To the reader: each result here is what a machine-learned model estimates the named functional would give, not a calculation or measurement. Some random noise has been added.

The ML-predicted HSE06 value of the interstitial trapping energy (energy before capture minus energy after, neutral charge states throughout) for interstitial O added to a cluster of one Se substituted next to a vacancy in Ge is about 1.9 eV.
The entry for a film of Rh(001) on fluorite-type CaF2(111) with 5.9 Cr atoms per square nanometre at the interface (remark: this method failed a lab check: a work of adhesion's change between two substrates) records the ML-predicted r2SCAN+rVV10 relaxed film-substrate work of separation as 1.30 J/m2.
Evaluating the neutral binding energy (referenced to the two isolated neutral defects, positive if pairing is favoured) for a vacancy left by a missing Mo atom paired with Y occupying one Mo site at nearest-neighbour distance in monolayer MoS2 with ML-predicted HSE06 gives about 0.4 eV.
The value we adopt for the ML-predicted HSE06 binding energy (separated minus paired, all defects neutral) of F on the As sublattice in the first coordination shell of Bi on the Al sublattice in AlAs is about 2.0 eV.
